Neural-network predictions for materials that may not exist (not first-principles results):

ML-r2SCAN+rVV10 gives P4/mmm NbRu(101) on Fm-3m Li2O(111) (remark: this method failed a lab check) a work of separation W_sep of 0.95 J m⁻².